Estimates for ideal, clean interfaces

estimated r2SCAN+rVV10 gives titanium digermanide (010)/dicalcium silicide (100) (remark: this method failed a lab check: work of separation) a work of separation W$_{sep}$ of 1.54 J m-2.

estimated r2SCAN+rVV10 gives yttrium hexaboride (110)/CaAg(001) a work of separation W$_{sep}$ of 2.73 J m-2.

estimated r2SCAN+rVV10 gives Pt$_2$Ge(10$\bar{1}$0)/YIr$_2$(100) a work of separation W$_{sep}$ of 3.43 J m-2.

estimated r2SCAN+rVV10 gives Pm-3m LaPd3(111) on I4/mcm Zr2Ni(110) a work of separation W$_{sep}$ of 3.02 J m-2.

estimated r2SCAN+rVV10 predicts that P6/mmm MgB2(0001) on Pm-3m SrHg(110) has a work of separation W$_{sep}$ of 2.56 J m-2.

estimated r2SCAN+rVV10 predicts that gold(110)/Ru$_2$B$_3$(10$\bar{1}$0) has a work of separation W$_{sep}$ of 2.98 J m-2.

estimated r2SCAN+rVV10 gives the titanium(0001)/lanthanum hexaboride (111) (calcium hexaboride type) interface (remark: this method has passed no lab check, and failed one on pairs that react) a work of separation W$_{sep}$ of 3.51 J m-2.

estimated r2SCAN+rVV10 gives CaTi$_2$O$_4$(001)/erbium(0001) a work of separation W$_{sep}$ of 2.54 J m-2.

estimated r2SCAN+rVV10 gives P63/mmc Cd(0001) on I41/amd ScPO4(100) (remark: this method failed a lab check: work of separation) a work of separation W$_{sep}$ of 0.47 J m-2.

estimated r2SCAN+rVV10 predicts that praseodymium oxysulfide (01$\bar{1}$1)/tin monoxide (001) has a work of separation W$_{sep}$ of 0.39 J m-2.

estimated r2SCAN+rVV10 gives YPd$_3$(100)/Ba$_2$Nb$_5$O$_9$(001) a work of separation W$_{sep}$ of 2.5 J m-2.

estimated r2SCAN+rVV10 predicts that sodium(110)/ruthenium(10$\bar{1}$0) has a work of separation W$_{sep}$ of 1.77 J m-2.

estimated r2SCAN+rVV10 predicts that the ruthenium(0001)/TiAl-terminated Ti$_3$AlN(001) (antiperovskite type) interface (remark: this method has passed no lab check, and failed one on pairs that react) has a work of separation W$_{sep}$ of 4.7 J m-2.

estimated r2SCAN+rVV10 predicts that scandium nitride (100)/tribarium silicate (001) has a work of separation W$_{sep}$ of 0.82 J m-2.

estimated r2SCAN+rVV10 predicts that Fd-3m LuRh2(100) on Fd-3m ZrMo2(100) has a work of separation W$_{sep}$ of 5.71 J m-2.

estimated r2SCAN+rVV10 gives Nb$_3$S$_4$(11$\bar{2}$0)/LaCuO$_2$(11$\bar{2}$0) (remark: this method failed a lab check: work of separation) a work of separation W$_{sep}$ of 0.84 J m-2.